{"formula": "NaNiTc2O8", "sg": "C2/m", "xc": "ML-r²SCAN+U", "B0 [GPa]": 39.9}
{"formula": "Au3CuScTe2Zr2", "sg": "P3m1, no. 156", "xc": "ML-r²SCAN+rVV10", "B0 [GPa]": 103}
{"formula": "Au2H3Nd2Tc6Yb", "sg": "P-6m2, no. 187", "xc": "ML-GGA-PBEsol", "B0 [GPa]": 163}
{"formula": "Cr3I3PoS2", "sg": "P21, no. 4", "xc": "ML-r²SCAN+rVV10", "B0 [GPa]": 26.1}